Machine-learning estimates, not calculations

Q: What does ML-estimated hybrid DFT (HSE06) give for a vacancy of O next to interstitial Ni in α-Al2O3 (space group R-3c)?
A: The binding energy ((V_{O}-Ni_{i})^2- formed from V_{O}^- + Ni_{i}^-, isolated defects minus complex) is 2.67 eV.

Q: What does ML-estimated hybrid DFT (HSE06) give for the O-Cu pair (O_{i}–Cu_{i}) in α-quartz SiO2?
A: The binding energy ((Cu_{i}-O_{i})^2+ formed from Cu_{i}^2+ + O_{i}^0, isolated defects minus complex) is 0.51 eV.

Task: estimate the estimated hybrid DFT (HSE06) result for the F-Cu pair (F_{i}–Cu_{i}) in β-Ga2O3 (space group #12).
Answer: binding energy (neutral defects, isolated defects minus complex) 3.59 eV

Q: What does estimated hybrid DFT (HSE06) give for the I-Ga pair (I_{Te}–Ga_{Cd}) in zinc-blende CdTe?
A: The binding energy ((Ga_{Cd}-I_{Te})^2+ formed from Ga_{Cd}^+ + I_{Te}^+, isolated defects minus complex) is -0.35 eV.

Task: estimate the ML-predicted hybrid DFT (HSE06) result for the La-Be pair (La_{Ga}–Be_{Ga}) in alpha-GaN.
Answer: binding energy ((Be_{Ga}-La_{Ga})^0 formed from Be_{Ga}^0 + La_{Ga}^0, isolated defects minus complex) 0.86 eV

Q: What does ML-estimated hybrid DFT (HSE06) give for Al on In's site next to interstitial H in zinc-blende InP (space group F-43m)?
A: The binding energy ((Al_{In}-H_{i})^+ formed from Al_{In}^0 + H_{i}^+, isolated defects minus complex) is 0.15 eV.

Q: What does surrogate hybrid DFT (HSE06) give for the Be-Cd pair (Be_{i}–Cd_{Zn}) in wurtzite ZnO?
A: The binding energy ((Cd_{Zn}-Be_{i})^2+ formed from Cd_{Zn}^0 + Be_{i}^2+, isolated defects minus complex) is 0.2 eV.

Task: estimate the ML-hybrid DFT (HSE06) result for the La-I pair (La_{Al}–I_{N}) in 2H-AlN.
Answer: binding energy ((I_{N}-La_{Al})^2+ formed from I_{N}^2+ + La_{Al}^0, isolated defects minus complex) 0.42 eV

Q: What does estimated hybrid DFT (HSE06) give for K on Zn's site next to a vacancy of Zn in zinc-blende ZnSe (space group F-43m)?
A: The binding energy ((K_{Zn}-V_{Zn})^- formed from K_{Zn}^- + V_{Zn}^0, isolated defects minus complex) is 0.96 eV.

Q: What does surrogate hybrid DFT (HSE06) give for Li on Al's site next to a vacancy of As in zinc-blende AlAs (space group F-43m)?
A: The binding energy (Fermi energy at the valence band edge, isolated defects minus complex) is 1.74 eV.

Task: estimate the estimated hybrid DFT (HSE06) result for the O-Cd pair (O_{i}–Cd_{In}) in bixbyite In2O3 (space group #206).
Answer: binding energy ((Cd_{In}-O_{i})^+ formed from Cd_{In}^0 + O_{i}^+, isolated defects minus complex) 1.26 eV

Q: What does ML-estimated hybrid DFT (HSE06) give for the Ge-B pair (Ge_{C}–B_{C}) in 3C-SiC?
A: The binding energy ((B_{C}-Ge_{C})^0 formed from B_{C}^0 + Ge_{C}^0, isolated defects minus complex) is 0.59 eV.

Q: What does surrogate hybrid DFT (HSE06) give for the Hf-Ge pair (Hf_{C}–Ge_{C}) in diamond (C)?
A: The binding energy (Fermi energy at mid-gap, isolated defects minus complex) is -2.15 eV.

Task: estimate the ML-hybrid DFT (HSE06) result for the Li-Al pair (Li_{i}–Al_{Ga}) in zinc-blende GaAs (space group #216).
Answer: binding energy (neutral defects, isolated defects minus complex) -0.06 eV

Q: What does ML-estimated hybrid DFT (HSE06) give for the Nb-Mo pair (Nb_{Sn}–Mo_{Sn}) in rutile SnO2 (space group #136)?
A: The binding energy ((Mo_{Sn}-Nb_{Sn})^2+ formed from Mo_{Sn}^+ + Nb_{Sn}^+, isolated defects minus complex) is -0.2 eV.

Task: estimate the estimated hybrid DFT (HSE06) result for the K-Fe pair (K_{i}–Fe_{i}) in c-Si.
Answer: binding energy (Fermi energy at the valence band edge, isolated defects minus complex) -0.2 eV

Q: What does ML-estimated hybrid DFT (HSE06) give for the F-Co pair (F_{i}–Co_{Ge}) in alpha-Ge?
A: The binding energy ((Co_{Ge}-F_{i})^+ formed from Co_{Ge}^0 + F_{i}^+, isolated defects minus complex) is 0.39 eV.

Task: estimate the estimated hybrid DFT (HSE06) result for the N-Cd pair (N_{i}–Cd_{Hf}) in monoclinic HfO2 (space group #14).
Answer: binding energy ((Cd_{Hf}-N_{i})^5- formed from Cd_{Hf}^2- + N_{i}^3-, isolated defects minus complex) -0.95 eV

Q: What does estimated hybrid DFT (HSE06) give for the Nb-Mg pair (Nb_{B}–Mg_{B}) in zinc-blende BN?
A: The binding energy ((Mg_{B}-Nb_{B})^- formed from Mg_{B}^- + Nb_{B}^0, isolated defects minus complex) is 0.49 eV.

Q: What does surrogate hybrid DFT (HSE06) give for Se on O's site next to Sr on Zr's site in monoclinic ZrO2 (space group P21/c)?
A: The binding energy ((Se_{O}-Sr_{Zr})^2- formed from Se_{O}^0 + Sr_{Zr}^2-, isolated defects minus complex) is 0.39 eV.

Q: What does estimated hybrid DFT (HSE06) give for the Y-Ca pair (Y_{La}–Ca_{La}) in hexagonal La2O3?
A: The binding energy ((Ca_{La}-Y_{La})^0 formed from Ca_{La}^0 + Y_{La}^0, isolated defects minus complex) is 0.17 eV.

Task: estimate the surrogate hybrid DFT (HSE06) result for the Hf-As pair (Hf_{Ti}–As_{O}) in antiferrodistortive SrTiO3.
Answer: binding energy ((As_{O}-Hf_{Ti})^- formed from As_{O}^- + Hf_{Ti}^0, isolated defects minus complex) -0.2 eV

Q: What does ML-estimated hybrid DFT (HSE06) give for Al on Ge's site next to interstitial Cu in rutile GeO2 (space group P42/mnm)?
A: The binding energy ((Al_{Ge}-Cu_{i})^2+ formed from Al_{Ge}^0 + Cu_{i}^2+, isolated defects minus complex) is 1.22 eV.

Task: estimate the ML-hybrid DFT (HSE06) result for the Si-Ca pair (Si_{Sc}–Ca_{Sc}) in cubic Sc2O3 (space group #206).
Answer: binding energy (neutral defects, isolated defects minus complex) 5.09 eV